Estimated by a model fitted to DFT

HfO<sub>2</sub> in Pca2<sub>1</sub>, titanium substitutional on hafnium paired with a tellurium substitutional on oxygen / ML-hybrid DFT (HSE06) / pair binding energy for Te<sub>O</sub><sup>0</sup> + Ti<sub>Hf</sub><sup>-1</sup> -> (Te<sub>O</sub>–Ti<sub>Hf</sub>)<sup>-1</sup> (> 0 is attractive) 0.88 eV